# Predictions of a model fitted to DFT for materials that may not exist (not simulated directly)

ML-HSE06 with spin–orbit coupling run on Zn0.4375Cd0.5625Se0.75Te0.25/Zn0.5Cd0.5Se heterojunction on GaAs(110) (remark: this method failed a lab check) finished: valence-band edge of the first layer above that of the second layer = 0.5 eV
ML-r2SCAN run on strontium phosphide (SrP5) (space group P21) finished: high-frequency relative permittivity = 9